Estimates for ideal, clean interfaces

Calculations on Fd-3m HfMo2 (100) with a P4/mmm CoPt (001) overlayer with ML-estimated r2SCAN+rVV10 yield a work of separation per unit area of 5.3 J/m2.
Calculations on R-3m Bi(0001) on Im-3m W(111) with ML-estimated r2SCAN+rVV10 yield a work of separation per unit area of 2.2 J/m2.
Calculations on R-3 ScCl3 (0001) with an I-42m Cu2ZnGeSe4 (101) overlayer with ML-estimated r2SCAN+rVV10 yield a work of separation per unit area of 0.2 J/m2.
With ML-estimated r2SCAN+rVV10, we obtain for P4_2/mnm MoO2 (001) with a Fm-3m LaH2 (111) overlayer a work of separation per unit area of 2.3 J/m2.
Calculations on I-42d AgGaS2 (101) with a P6_3/mmc Ti (10-10) overlayer with ML-estimated r2SCAN+rVV10 (remark: this method failed a lab check: work of separation) yield a work of separation per unit area of 3.4 J/m2.
With ML-estimated r2SCAN+rVV10, we obtain for Pm-3m HoTl(110) on I4/mmm Hf3Te2(001) a work of separation per unit area of 0.9 J/m2.
With ML-estimated r2SCAN+rVV10, we obtain for P-6m2 ZrTe (10-10) with a Pm-3m HoRh (110) overlayer a work of separation per unit area of 1.5 J/m2.
Calculations on Pm-3m TmIn3(110) on I4/mmm Na2HgO2(110) with ML-estimated r2SCAN+rVV10 (remark: this method failed a lab check: work of separation) yield a work of separation per unit area of 1.7 J/m2.
With ML-estimated r2SCAN+rVV10, we obtain for R-3m GaGeTe (0001) with an I4_1/amd ScVO4 (100) overlayer a work of separation per unit area of 0.3 J/m2.
Calculations on I4/mmm In (101) with a P4/mbm Nb3B2 (100) overlayer with ML-estimated r2SCAN+rVV10 yield a work of separation per unit area of 2.7 J/m2.
Calculations on P6_3/mmc V2AlC (0001) with a Fm-3m TbAs (100) overlayer with ML-estimated r2SCAN+rVV10 yield a work of separation per unit area of 2.8 J/m2.
Calculations on Fm-3m Ac (110) with a Cmc2_1 MoP2 (111) overlayer with ML-estimated r2SCAN+rVV10 yield a work of separation per unit area of 2.3 J/m2.
With ML-estimated r2SCAN+rVV10, we obtain for R-3m SmSI (0001) with a Pnnm CrB4 (001) overlayer (remark: this method failed a lab check: work of separation) a work of separation per unit area of 0.5 J/m2.
Calculations on Pm-3m PrMg (100) with a P4/mbm Hf3Si2 (111) overlayer with ML-estimated r2SCAN+rVV10 yield a work of separation per unit area of 2.4 J/m2.
With ML-estimated r2SCAN+rVV10, we obtain for I4/mmm XeF2 (101) with a P-3m1 La2O3 (01-11) overlayer a work of separation per unit area of 0.5 J/m2.
Calculations on Fm-3m Al (111) with a P4_2/mnm Ti2N (111) overlayer with ML-estimated r2SCAN+rVV10 yield a work of separation per unit area of 3 J/m2.
Calculations on C2/c SnNb2O6 (100) with a Pbam Ca2SnO4 (010) overlayer with ML-estimated r2SCAN+rVV10 yield a work of separation per unit area of 1.3 J/m2.
Calculations on Cmcm TaB (001) with a R-3m PtCoO2 (01-12) overlayer with ML-estimated r2SCAN+rVV10 yield a work of separation per unit area of 3.6 J/m2.
Calculations on P4/nmm Ta2Se (001) with a P6/mmm ScB2 (10-11) overlayer with ML-estimated r2SCAN+rVV10 yield a work of separation per unit area of 0.9 J/m2.
Calculations on Pnma IrGe (001) with a Pm-3m LaMg (100) overlayer with ML-estimated r2SCAN+rVV10 yield a work of separation per unit area of 3.1 J/m2.
Calculations on R-3 ScCl3(0001) on Fm-3m K2SiF6(111) with ML-estimated r2SCAN+rVV10 yield a work of separation per unit area of 0.2 J/m2.
Calculations on I4/mmm Ca4Sb2O (001) with a Pm-3n V3Ge (100) overlayer with ML-estimated r2SCAN+rVV10 (remark: this method failed a lab check: work of separation) yield a work of separation per unit area of 1.9 J/m2.
With ML-estimated r2SCAN+rVV10, we obtain for Fm-3m LaMg3 (110) with a R-3m PdCoO2 (01-12) overlayer a work of separation per unit area of 3 J/m2.
With ML-estimated r2SCAN+rVV10, we obtain for Cmcm HfSi2 (021) with an I4/mmm Pt2Si (112) overlayer a work of separation per unit area of 2.8 J/m2.
Calculations on Fm-3m KH(100) on Fm-3m KI(100) with ML-estimated r2SCAN+rVV10 yield a work of separation per unit area of 0.2 J/m2.
With ML-estimated r2SCAN+rVV10, we obtain for P4/nmm LaSF (101) with a P4mm PbTiO3 (100) overlayer a work of separation per unit area of 1.3 J/m2.
Calculations on F-43m InSb (111)A with a R-3c Al2O3 (0001) overlayer with ML-estimated r2SCAN+rVV10 yield a work of separation per unit area of 0.9 J/m2.
Calculations on P4/nmm BaHI (001) with a P2_1/m Nb2Se3 (10-1) overlayer with ML-estimated r2SCAN+rVV10 (remark: this method failed a lab check: work of separation) yield a work of separation per unit area of 0.3 J/m2.
Calculations on P-3m1 Sc2C (01-11) with a P6/mmm LaZn5 (10-10) overlayer with ML-estimated r2SCAN+rVV10 yield a work of separation per unit area of 2.5 J/m2.
Calculations on Cmm2 V2MoO8 (010) with a Fm-3m LiBr (110) overlayer with ML-estimated r2SCAN+rVV10 yield a work of separation per unit area of 0.6 J/m2.
With ML-estimated r2SCAN+rVV10, we obtain for I4/mcm CuAl2 (101) with a P4/mbm Hf3Si2 (111) overlayer a work of separation per unit area of 3.1 J/m2.
With ML-estimated r2SCAN+rVV10, we obtain for P6_3/mmc WSe2 (0001) with a Fm-3m TbAs (100) overlayer (remark: this method failed a lab check: work of separation) a work of separation per unit area of 0.4 J/m2.